crystal	symmetry	method	elastic stiffness constant C33 [GPa]
KAlP2S6	Fdd2	ML-DFT-r2SCAN	51
orthorhombic Cu₅N	Amm2	ML-DFT-r2SCAN	231
orthorhombic BaMg₂Sn₆	Immm	ML-DFT-r2SCAN	66
CrPoAsO6	P42nm	ML-r²SCAN+U	405